Surrogate-model predictions

According to ML-HSE06, Ga atom at an interstitial site with charge +1 in ZnS [F-43m] (zinc-blende) has an activation energy for migration of 0.93 eV. According to ML-HSE06, vacancy-mediated Sr_Ga (V_Ga partner) in the -4 charge state in GaP (zinc-blende) has a long-range migration barrier of 2.41 eV. According to ML-predicted r2SCAN meta-GGA, vanadium diffusing interstitially in 4H-silicon carbide (q = +2) has a migration barrier of 3.13 eV. According to estimated r2SCAN, S_int, q = 0 in ZrO2 (monoclinic) has a migration enthalpy of 1.66 eV.